Estimated by a model fitted to DFT

| Formula | Symmetry | Case | Functional | Result |
|---|---|---|---|---|
| SiC | - | W_i carrying total charge +4, 4H | surrogate HSE06 | hopping barrier for long-range diffusion 2.2 eV |
| zinc-blende AlAs | - | Si in interstitial configuration carrying total charge 0 | ML-estimated HSE06 | energy barrier for diffusion (excluding formation) 0.89 eV |
| GeO2 | P42/mnm | N migration by the vacancy mechanism, rutile, on O's site, paired with a vacancy of O, charge -1 | ML-estimated HSE06 | activation energy for migration 3.77 eV |
| TiO2 | P42/mnm | Si on interstitial sites carrying total charge +2, rutile | surrogate HSE06 | diffusion barrier 0.94 eV |
| CaF2 | Fm-3m | Cl_F–V_F complex in charge state +1, fluorite-type | ML-HSE06 | migration barrier 1.88 eV |
| Al2O3 | R-3c | +1 state of As_int, corundum | estimated r2SCAN | hopping barrier for long-range diffusion 2.15 eV |
| Si2N2O | - | interstitial Ta atom with charge +1, orthorhombic | ML-r2SCAN | kinetic barrier to long-range diffusion 0.88 eV |
| SnO | - | mobile interstitial Cr [+3], tetragonal | ML-estimated r2SCAN | migration enthalpy 0.99 eV |
| rock-salt ZrN | - | vacancy-assisted Cu on N sites (with V_N) | ML-predicted r2SCAN | rate-limiting migration barrier 3.56 eV |
| NiSi2 | Fm-3m | W(Ni) diffusing via V(Ni), fluorite-type | surrogate r2SCAN | diffusion barrier 3.21 eV |
| ZnS | F-43m | migration of interstitial Sb, zinc-blende, charge +1 | ML-HSE06 | rate-limiting migration barrier 0.73 eV |
| rhombohedral LaAlO3 | - | interstitial N atoms with charge +1 | ML-predicted HSE06 | diffusion barrier 2.15 eV |
| HfO2 | P21/c | Fe_i in charge state +1, monoclinic | estimated r2SCAN | migration energy 2.9 eV |